Estimates from a network trained on simulations for materials that may not exist:

Task: estimate the ML-r²SCAN+rVV10 result for the Sc₃Sb₁₁Se₂S₁₉(201) surface (No. 65) (from the bulk band edges).
Answer: ionization potential 5.31 eV

Q: What does ML-r²SCAN with hybrid band edges give for amorphous Al0.8Sc0.2O1.5 on 3C-SiC (remark: a learned potential made the glass; this method failed a lab check)?
A: The electron barrier is 2.66 eV.

Task: estimate the ML-r²SCAN with HSE06 band edges result for TaCr2 on ZnO(000-1) (remark: this method failed a lab check).
Answer: electron barrier 0.27 eV

Q: What does ML-r²SCAN+rVV10 give for As/S site exchange in Th₂AsS₁₀ (No. 18) (charge: 0)?
A: The energy to exchange two nearby atoms is 2.35 eV.